Approximate values from a learned model for known or invented materials (not simulated directly):

ML-r²SCAN run on Ga4Mg3Ba2Ge [#115] finished: interband contribution to ε_2 at 1.5 eV = 17.4
ML-r2SCAN+U run on Co2O3H3Cl [#12] finished: gap to the next-higher conduction band in the same spin channel = 0.04 eV
ML-r²SCAN run on Y2ON [#194] finished: Pugh's ductility index (B/G) = 1.59
ML-r²SCAN run on Ta4GePd7 [#180] finished: cohesive energy E_c = 5.76 eV per atom
ML-r2SCAN+rVV10 run on NbRb3SeS3 [#1] finished: tensile modulus = 20.1 GPa
ML-r²SCAN run on Ti3Cd2O8 [#12] finished: cohesive energy E_c = 5.69 eV per atom
ML-r2SCAN+rVV10 run on Sn3Te2Se [P-3m1] finished: transverse elastic wave velocity v_t = 2.28 km s⁻¹
ML-r²SCAN run on CuSrF4 [#6], T = 300 K finished: coherence contribution to lattice thermal conductivity in percent = 28.7